According to ML-HSE06 + SOC, the junction between Al$_{0.25}$In$_{0.75}$As and GaSb$_{0.8125}$As$_{0.1875}$ (substrate: Zn$_{0.5}$Cd$_{0.5}$Se(001)) (remark: this method failed a lab check) has a band offset VBM(first layer) − VBM(second layer) of -0.77 eV. At the ML-HSE06 + SOC level, the junction between In$_{0.5}$Al$_{0.1875}$Ga$_{0.3125}$As and AlP$_{0.25}$As$_{0.75}$ (substrate: GaAs(110)) (remark: this method failed a lab check) shows a band offset VBM(first layer) − VBM(second layer) of 0.77 eV. According to ML-HSE06 + SOC, the junction between AlAs and In$_{0.125}$Al$_{0.625}$Ga$_{0.25}$P (substrate: GaAs(001)) (remark: this method failed a lab check) has a band offset VBM(first layer) − VBM(second layer) of 0.16 eV. According to ML-HSE06 + SOC, the junction between CdTe and Hg$_{0.4375}$Cd$_{0.5}$Mg$_{0.0625}$Te (substrate: Cd$_{0.5}$Mg$_{0.5}$Te(001)) (remark: this method failed a lab check) has a band offset VBM(first layer) − VBM(second layer) of -0.19 eV. According to ML-HSE06 + SOC, the junction between InAs and Ga$_{0.25}$Al$_{0.75}$Sb (substrate: InP(001)) (remark: this method failed a lab check) has a band offset VBM(first layer) − VBM(second layer) of -0.42 eV. At the ML-HSE06 + SOC level, the junction between Ga$_{0.25}$Al$_{0.75}$P and Al$_{0.25}$Ga$_{0.75}$As$_{0.1875}$P$_{0.8125}$ (substrate: AlAs$_{0.0625}$P$_{0.9375}$(001)) (remark: this method failed a lab check) shows a band offset VBM(first layer) − VBM(second layer) of -0.43 eV. At the ML-HSE06 + SOC level, Zn0.25Cd0.75Se/Hg0.25Zn0.5Cd0.25S on Zn0.6875Cd0.3125Se(001) (remark: this method failed a lab check) shows a band offset VBM(first layer) − VBM(second layer) of 0.37 eV. At the ML-HSE06 + SOC level, the junction between Ga$_{0.9375}$Al$_{0.0625}$N and In$_{0.125}$Al$_{0.75}$Ga$_{0.125}$N (substrate: GaN(0001)) (remark: this method failed a lab check) shows a band offset VBM(first layer) − VBM(second layer) of 0.30 eV.